Estimates from a network trained on simulations for known or invented materials

1. PdIn/AlN(000$\bar{1}$) metal-semiconductor junction: ML-r2SCAN with HSE06 band edges (remark: this method failed a lab check) Schottky barrier height for electrons 3.7 eV
2. Si$_{90}$N$_{10}$ glass (at.%, density 2.244 g/cm³): ML-r2SCAN+rVV10 (remark: a learned potential made the glass) elastic modulus (E) 116 GPa
3. In$_{0.875}$Ga$_{0.125}$As/ZnTe interface grown on InAs(001): ML-HSE06 + SOC (remark: this method failed a lab check) conduction-band edge of ZnTe above that of In$_{0.875}$Ga$_{0.125}$As 1.6 eV
4. Sr2MnTi3O9 (Cmmm), neutral Mn vacancy, Mn-rich: ML-r2SCAN+U ΔE$_{f}$ 3.4 eV
5. LuMoO$_{4}$Br (No. 2): ML-r2SCAN isotopically pure average lattice thermal conductivity at 300 K (r2SCAN, BTE) 1.6 W/(m K)
6. HgZnTe2 (P-4m2), (112) surface, from the bulk band edges: ML-r2SCAN+rVV10 ionization potential 5.1 eV
7. amorphous Ge18Sb22As12Se48: ML-r2SCAN+rVV10 (remark: a learned potential made the glass) ΔE$_{form}$ -0.1 eV atom⁻¹
8. Hf2NbMg2 (P4/mbm), (211) surface: ML-RPBE CH$_{3}$ adsorption energy (RPBE) 0.0 eV
9. Ge/Si$_{0.03125}$Ge$_{0.96875}$ interface grown on GaAs(001): ML-HSE06 + SOC (remark: this method failed a lab check) valence-band edge of Ge above that of Si$_{0.03125}$Ge$_{0.96875}$ 0.0 eV
10. Al$_{0.1875}$Ga$_{0.8125}$Sb/In$_{0.25}$Ga$_{0.75}$As interface grown on GaSb(001): ML-HSE06 + SOC (remark: this method failed a lab check) valence-band edge of Al$_{0.1875}$Ga$_{0.8125}$Sb above that of In$_{0.25}$Ga$_{0.75}$As 0.2 eV
11. Hf in Ru at 400 K: ML-r2SCAN segregation free energy at grain boundaries (ΔF$_{seg}$) -0.5 eV
12. FeSbSe(100) slab (No. 14), from the bulk band edges: ML-HSE06 ionization potential 5.3 eV
13. WC/ZnTe(001) metal-semiconductor junction: ML-r2SCAN energy per unit interface area 2.8 J m⁻²
14. niobium ruthenium carbide (NbRu$_{3}$C) (No. 221), neutral V$_{\mathrm{C}}$, C-rich conditions: ML-r2SCAN ΔE$_{f}$ -0.6 eV
15. MgCoRuSi2 (I-4m2): ML-r2SCAN incompressibility 156 GPa
16. CdS/In$_{0.9375}$Ga$_{0.0625}$P interface grown on Hg$_{0.625}$Cd$_{0.375}$S(001): ML-HSE06 + SOC (remark: this method failed a lab check) conduction-band edge of In$_{0.9375}$Ga$_{0.0625}$P above that of CdS 0.2 eV
17. Zn$_{0.0625}$Cd$_{0.9375}$Se/Hg$_{0.4375}$Cd$_{0.25}$Mg$_{0.3125}$S$_{0.875}$Se$_{0.125}$ interface grown on GaAs(001): ML-HSE06 + SOC (remark: this method failed a lab check) conduction-band edge of Hg$_{0.4375}$Cd$_{0.25}$Mg$_{0.3125}$S$_{0.875}$Se$_{0.125}$ above that of Zn$_{0.0625}$Cd$_{0.9375}$Se -0.2 eV
18. Cs9Rb3Na2AsAu13 (P-1), temperature: 300: ML-r2SCAN isotopically pure average lattice thermal conductivity at 300 K (r2SCAN, BTE) 0.24 W/(m K)
19. cesium rubidium arsenide (CsRb$_{2}$As) (No. 225): ML-PBEsol modulus of rigidity 8 GPa
20. monolayer WSSe (S side down) on Tl(10-10): ML-r2SCAN+rVV10 work per unit area to rigidly separate the interface 0.4 J m⁻²
21. AgZnInSe3 (I-42d), (110) surface: ML-r2SCAN+rVV10 ionization potential 5.9 eV
22. amorphous B58Si20Al15La7 oxide: ML-r2SCAN+rVV10 (remark: a learned potential made the glass) ΔE$_{form}$ -2.8 eV atom⁻¹
23. orthorhombic Bi$_{2}$TeO$_{5}$(100) contacted by tetragonal MoSi$_{2}$(001): ML-r2SCAN+rVV10 with HSE06 band edges (remark: this method failed a lab check) Schottky barrier height for electrons 0.7 eV
24. ordered ZnTe$_{0.5}$S$_{0.5}$(102) slab (No. 122): ML-RPBE S adsorption energy (RPBE) 0.8 eV
25. Tl$_{2}$SbCl$_{5}$(11$\bar{1}$) slab (No. 5): ML-r2SCAN+rVV10 surface energy γ 0.2 J m⁻²
26. In$_{0.1875}$Al$_{0.5625}$Ga$_{0.25}$As$_{0.9375}$Sb$_{0.0625}$/Si$_{0.65625}$Ge$_{0.21875}$Sn$_{0.125}$ interface grown on Ge(110): ML-HSE06 + SOC (remark: this method failed a lab check) conduction-band edge of Si$_{0.65625}$Ge$_{0.21875}$Sn$_{0.125}$ above that of In$_{0.1875}$Al$_{0.5625}$Ga$_{0.25}$As$_{0.9375}$Sb$_{0.0625}$ -0.4 eV
27. magnesium hafnium oxide (Mg$_{3}$HfO$_{5}$) (No. 2), (11$\bar{2}$) surface: ML-r2SCAN ionization potential 5.8 eV
28. SiO$_{2}$ (No. 20), Li$_{\mathrm{i}}$, in the growth regime where the defect forms most readily: ML-r2SCAN with HSE06 band edges (remark: further charges may be stable) midgap formation energy -0.4 eV
29. orthorhombic NdBO$_{3}$(101) on top of tetragonal AgLaOS(102): ML-r2SCAN+rVV10 with HSE06 band edges (remark: 4f levels left out) valence-band edge of NdBO$_{3}$ above that of AgLaOS -2.2 eV
30. (SiO$_{2}$)$_{0.624}$(B$_{2}$O$_{3}$)$_{0.274}$(ZrO$_{2}$)$_{0.102}$ glass: ML-r2SCAN+rVV10 (remark: a learned potential made the glass) elastic modulus (E) 46 GPa
31. Co$_{27}$Ge$_{37}$Te$_{36}$ glass: ML-r2SCAN+rVV10 (remark: a learned potential made the glass) ΔE$_{form}$ 0.0 eV atom⁻¹
32. monoclinic Y$_{2}$SiO$_{5}$(10$\bar{1}$) contacted by hexagonal V$_{2}$AlC(0001): ML-r2SCAN+rVV10 with HSE06 band edges (remark: this method failed a lab check) Schottky barrier height for electrons 1.7 eV